Formula	Space group	Theory	Interband ε2 (0.5 eV)
Y4Mg3Hf	P4/mmm	ML-r2SCAN	62
Sr2ScSi4	Immm	ML-r2SCAN	33.2
LaScCu2Ge2	P-3m1	ML-r2SCAN	18.1
La3ZrCu12	P4/mmm	ML-r2SCAN	75